Properties predicted by machine learning for materials that may not exist (not first-principles results).

Calculations on glassy W-Te-Se (36 at.% Te and 26 at.% Se, balance W) with ML-DFT-r2SCAN (remark: a learned potential made the glass) yield a static dielectric constant ε_0 of 17.0.

Calculations on Bi2 Ga1 In1 O6 (P-1) with ML-DFT-HSE06 yield a high-frequency dielectric constant ε_∞ of 5.26.

Calculations on the (001) surface plane of Ba2 S2 Se2 Sn1 (P21/m) with ML-r2SCAN+rVV10 yield a VBM depth below vacuum of 4.38 eV.

Calculations on Rb2NaSmCl6 (Fm-3m) with ML-r2SCAN+rVV10 (remark: 4f levels left out) yield an estimated energy band gap of 5.51 eV.

Calculations on P-3m1 PtS2(0001) on P63/mmc YSF(0001) with ML-r2SCAN+rVV10 (remark: this method failed a lab check) yield a work of interfacial separation of 0.23 J/m².

Calculations on amorphous Se67Y33 oxynitride with 12% N with ML-DFT-HSE06 (remark: a learned potential made the glass) yield an estimated band gap E_g including band-tail states of 4.00 eV.

With ML-r2SCAN with HSE06 band edges, we obtain for Cr3Ge deposited on AlGaAs2(001) (remark: this method failed a lab check) an n-type barrier height of 0.95 eV.

Calculations on Hg1 Mo1 N2 Ti2 (Amm2) with ML-DFT-r2SCAN yield a room-temperature resistivity of 36.8 μΩ·cm.

Calculations on glassy Te-Sb-Ge (37 at.% Sb and 12 at.% Ge, balance Te) with ML-r2SCAN+rVV10 (remark: a learned potential made the glass) yield a mass density (ρ) of 5.81 g/cm³.

Calculations on Cu1 Na1 Te1 (P4/nmm) with ML-DFT-r2SCAN yield a shear modulus of 16.4 GPa.

With ML-r2SCAN+rVV10, we obtain for glassy Sb-Sr-As (23 at.% Sr and 5 at.% As, balance Sb) (remark: a learned potential made the glass) a formation energy per atom of -0.33 eV atom⁻¹.

With ML-r2SCAN+D4, we obtain for the (011) surface plane of Ca2 Se3 Y1 (Immm) an E_vac − E_F of 2.50 eV.

Calculations on C12H12NaO12Yb (C2221) with ML-DFT-HSE06 yield an estimated energy band gap of 3.52 eV.

Calculations on CaIBr (calcium bromide iodide) (Pbca) with ML-DD-RSH-CAM with spin-orbit coupling yield an estimated energy band gap of 6.16 eV.

With ML-DFT-r2SCAN, we obtain for Tl2CuCrS4 (Fddd) an incompressibility of 23.5 GPa.

With ML-r2SCAN+rVV10, we obtain for iridium(001) in contact with Sn-terminated strontium stannate (010) (remark: this method failed a lab check) a work of separation (WoS) of 2.33 J/m².